Rough figures, taken from calculations and perturbed at random

At the approximate HSE06 level, O on the N sublattice adjacent to an extra N atom between lattice sites in wurtzite AlN [P63mc] (remark: O_N–N_i(+3) is lower with its parts further apart; the host may rearrange around O_N–N_i(+3); O_N–N_i(+2) is lower with its parts further apart; the host may rearrange around O_N–N_i(+2)) shows a transition level for +3/+2 relative to the VBM of -0.09 eV.